Surrogate-model predictions

ML-r²SCAN+rVV10 gives Cmcm Pd3S(110) on I-42m Zr3GeO8(101) (remark: this method failed a lab check: work of separation) a work of separation per unit area of 1.3 J/m². ML-r²SCAN+rVV10 gives RhF$_{3}$(01$\bar{1}$2) on top of Ca$_{3}$BN$_{3}$(110) a work of separation per unit area of 1.7 J/m². ML-r²SCAN+rVV10 gives HoHg(100) on top of CdCN$_{2}$(01$\bar{1}$2) (remark: this method failed a lab check: work of separation) a work of separation per unit area of 2.3 J/m². ML-r²SCAN+rVV10 predicts that ZrNi$_{3}$(10$\bar{1}$0) on top of Ni$_{3}$B(010) has a work of separation per unit area of 5.2 J/m². ML-r²SCAN+rVV10 predicts that CaZrO$_{3}$(001) on top of BaZrO$_{3}$(110) has a work of separation per unit area of 3 J/m². ML-r²SCAN+rVV10 gives Mn$_{2}$Au(001) on top of BP(110) (remark: this method failed a lab check: work of separation) a work of separation per unit area of 2.6 J/m². ML-r²SCAN+rVV10 predicts that SrS(100) on top of MnTiO$_{3}$(0001) has a work of separation per unit area of 1 J/m². ML-r²SCAN+rVV10 gives Zr$_{3}$AlN(001) on top of Ag(111) a work of separation per unit area of 2.3 J/m². ML-r²SCAN+rVV10 predicts that Im-3m V(100) on I41/a CaWO4(001) (remark: this method failed a lab check: work of separation) has a work of separation per unit area of 2.2 J/m². ML-r²SCAN+rVV10 gives Ca$_{2}$AsI(10$\bar{1}$1) on top of RbNdSe$_{2}$(0001) a work of separation per unit area of 0.3 J/m². ML-r²SCAN+rVV10 predicts that fcc Co(100) on top of RuIn$_{3}$(001) (remark: this method failed a lab check: work of separation) has a work of separation per unit area of 2.6 J/m². ML-r²SCAN+rVV10 gives Hf$_{5}$Si$_{3}$(10$\bar{1}$0) on top of cubic La$_{2}$O$_{3}$(110) (remark: this method failed a lab check: work of separation) a work of separation per unit area of 2.2 J/m².